Surrogate-model predictions

According to ML-predicted HSE06, a complex of a Nb_Y substitution and a Si_Y substitution in C-type Y2O3 has a binding energy (positive if they attract) (Nb_Y(+2) + Si_Y(+1) → Nb_Y–Si_Y(+3)) of 0.38 eV.
According to ML-predicted HSE06, interstitial Co next to a single Zr atom replacing In in bixbyite In2O3 (Ia-3) has an association energy for Zr_In(+1) + Co_i(+2) → Zr_In–Co_i(+3) of -0.81 eV.
According to estimated HSE06, the first-neighbour pair formed by Ga substituting for Al and Fe at a site normally held by Al in wurtzite AlN has a binding energy (positive if they attract) (Fe_Al(0) + Ga_Al(0) → Fe_Al–Ga_Al(0)) of -0.02 eV.
According to ML-HSE06, a nearest-neighbor pair of a C interstitial and Li at a W site in 2H-WSe2 has a binding energy (positive if they attract) (between neutral defects) of 3.61 eV.
At the ML-HSE06 level, H at an interstitial site as a nearest neighbour of one Ni atom in an interstitial position in cuprite Cu2O shows a complex binding energy for total charge 0 of 0.5 eV.
At the ML-predicted HSE06 level, the nearest-neighbour configuration of one In atom in place of a host Cd atom and one Co atom in an interstitial position in zinc-blende CdTe (F-43m) shows a defect-pair binding energy for In_Cd(+1) + Co_i(+1) + 2 e⁻ → In_Cd–Co_i(0) of -0.23 eV.
At the ML-HSE06 level, the nearest-neighbour pair of Ge occupying one In site and Ba at a site normally held by Zn in InGaZnO4 (P2/m) (an ordered alloy) shows a binding energy (attraction positive) for Ba_Zn(+1) + Ge_In(+1) → Ba_Zn–Ge_In(+2) of 0.15 eV.
At the ML-predicted HSE06 level, Be occupying one B site directly beside Ba occupying one B site in h-BN (P63/mmc) shows a Fermi-level-dependent binding energy at the conduction band's bottom of -0.72 eV.
At the estimated HSE06 level, the F_S-Zr_Mo complex in 2H-MoS2 (P63/mmc) shows a binding energy evaluated at mid-gap of 1.4 eV.
According to ML-predicted HSE06, a single C atom replacing Zr in the first coordination shell of one F atom in place of a host O atom in Hf0.5Zr0.5O2 in hafnia's polar orthorhombic form, with Hf and Zr in alternate (001) planes has a binding energy of the -1 complex of 1.01 eV.
At the estimated HSE06 level, the Cl_N-Zr_Ga complex in wurtzite GaN shows a binding energy for Cl_N(+2) + Zr_Ga(+1) → Cl_N–Zr_Ga(+3) of -1.06 eV.
According to ML-HSE06, N at an interstitial site in the first coordination shell of La occupying one Hf site in monoclinic HfO2 has a binding energy (positive if they attract) (La_Hf(-1) + N_i(+1) → La_Hf–N_i(0)) of 0.78 eV.
At the ML-predicted HSE06 level, substitutional Ga on the Ca sublattice paired with Ge in place of one Ca atom in fluorite CaF2 shows a binding energy of the neutral pair of 0.88 eV.
According to surrogate HSE06, F at an interstitial site directly beside O at an interstitial site in beta-Ga2O3 (C2/m) has a neutral binding energy of 1.11 eV.
According to estimated HSE06, substitutional Al on the Zn sublattice paired with Ta at a Zn site in zinc-blende ZnTe has a stabilization energy of the pair in Al_Zn(+1) + Ta_Zn(0) → Al_Zn–Ta_Zn(+1) of 0.11 eV.
At the ML-estimated HSE06 level, the Ga_La-Li_La complex in hexagonal La2O3 (P-3m1) shows a E_B (neutral) of 0.55 eV.
According to estimated HSE06, substitutional W paired with vanadium at an interstitial site in silicon (Si) has an Eb (Fermi level at the valence band maximum, positive means attraction) of -0.64 eV.
At the ML-HSE06 level, the F_O substitutional defect and I occupying one O site on neighbouring sites in ceria (CeO2) (Fm-3m) shows an energy gain upon F_O(+1) + I_O(+1) → F_O–I_O(+2) of 0.26 eV.
According to ML-HSE06, the Mg vacancy beside Hf replacing a Mg atom in rock-salt MgO has a reaction energy gain for Hf_Mg(0) + v_Mg(-2) → Hf_Mg–v_Mg(-2) of 0.45 eV.
At the surrogate HSE06 level, interstitial Na next to interstitial Ni in rutile TiO2 shows a binding energy of the +2 complex of -0.02 eV.
At the estimated HSE06 level, Na on Si's site next to Nb on Si's site in α-quartz SiO2 (P3221) shows a binding energy associated with Na_Si(+1) + Nb_Si(+1) → Na_Si–Nb_Si(+2) of 0.51 eV.
According to ML-HSE06, one K atom in an interstitial position in the first coordination shell of F substituting for O in α-Al2O3 has a binding energy (positive if they attract) (F_O(+1) + K_i(+1) → F_O–K_i(+2)) of -0.34 eV.
At the ML-estimated HSE06 level, interstitial N next to interstitial N in zinc-blende BAs shows a binding energy of the pair in charge state -2 of 0.58 eV.
According to ML-predicted HSE06, the nearest-neighbour pair of Zr at a site normally held by La and the Cd-on-La substitution in rhombohedral LaAlO3 has a fixed-charge binding energy (q = 0) of 0.31 eV.
According to ML-estimated HSE06 hybrid DFT, interstitial vanadium complexed with interstitial H in tetragonal GeO2 has a binding energy Eb (positive means attraction) for EF at the CBM of 0.88 eV.
At the surrogate HSE06 level, a nearest-neighbor pair of Zr at a Sr site and a Sc atom occupying a Ti site in tetragonal SrTiO3 (I4/mcm) shows a pair binding energy at total charge 0 of 0.03 eV.
According to ML-estimated HSE06, Cu on Zr's site next to Si on Zr's site in baddeleyite (ZrO2) has a E_B (neutral) of 1.01 eV.
At the ML-HSE06 level, the Mg-on-Si substitution in the first coordination shell of C substituting for Si in orthorhombic Si2N2O shows an energy gain upon C_Si(0) + Mg_Si(-2) → C_Si–Mg_Si(-2) of 0.69 eV.
According to estimated HSE06, Na on Zn's site next to Sb on Zn's site in wurtzite ZnO (P63mc) has a binding energy (positive if they attract) (Na_Zn(-1) + Sb_Zn(+2) → Na_Zn–Sb_Zn(+1)) of 1.01 eV.
According to ML-HSE06, C on Ga's site next to Se on As's site in zinc-blende GaAs (F-43m) has a binding energy (positive if they attract) (C_Ga(+1) + Se_As(+1) → C_Ga–Se_As(+2)) of -0.41 eV.
According to surrogate HSE06, Bi on Si's site next to Zr on Si's site in 4H-SiC has a binding energy for Bi_Si(+1) + Zr_Si(0) → Bi_Si–Zr_Si(+1) of 0.01 eV.
At the estimated HSE06 level, an extra, interstitial C atom beside Al replacing a Zr atom in zircon-type ZrSiO4 shows a binding energy (positive if they attract) (Al_Zr(-1) + C_i(+1) → Al_Zr–C_i(0)) of 1.63 eV.